A fitted model's guesses for known or invented materials (not first-principles results):

When a neutral vacancy on the N sublattice in Ca6 Mg2 N1 (Fm-3m, #225) (N-rich) is calculated with ML-r2SCAN meta-GGA, the formation enthalpy is 3.06 eV. When Bi1 Cr1 O6 Sn1 (P4<sub>2</sub>nm, #102) is calculated with ML-r2SCAN+U (remark: without LO-TO splitting), the ω<sub>max</sub>(Γ) is 733 cm⁻¹.